These calculated values have been blurred a little, so none is exact

monoclinic ZrO2, nearest-neighbour pair of substitutional Ta on the Zr site and the Cl-on-O substitution; approximate HSE06; +4/+2 thermodynamic level (from VBM) 0.87 eV